Surrogate-model predictions

Crystal, Theory, Remark, W_sep [J/m2]
DyH₂(110) covered by Pd₁₆S₇(110), estimated r2SCAN+rVV10, -, 2.69
Fm-3m CoSi2(110) on Fd-3m LaRh2(110), estimated r2SCAN+rVV10, -, 3.8
CdF₂(110) covered by SnSb₂Te₄(0001), estimated r2SCAN+rVV10, -, 0.34
Pb(111) covered by Nb₂C(201), estimated r2SCAN+rVV10, -, 2.37
AlWO₄(201̄) covered by NiGe(011), estimated r2SCAN+rVV10, this method failed a lab check: work of separation, 0.72
Pd₂Si(101̄0) covered by Hf₅Ge₃(101̄1), estimated r2SCAN+rVV10, -, 3.56
YSi(111) covered by YGe₃(010), estimated r2SCAN+rVV10, -, 2.26
In(101) on top of fluorite-type SrF₂(110), estimated r2SCAN+rVV10, this method failed a lab check: a work of adhesion's change between two substrates, 0.34
Fm-3m Th(111) on Fm-3m ThO2(111), estimated r2SCAN+rVV10, this method failed a lab check: work of separation, 1.24
Zr(0001) on top of C(111) (diamond type), estimated r2SCAN+rVV10, this method failed its lab check, 2.96
AlP(100) covered by TbHg(110), estimated r2SCAN+rVV10, this method failed a lab check: work of separation, 2.14
Ag₂F(101̄0) covered by Pd₃Sn(100), estimated r2SCAN+rVV10, -, 1.78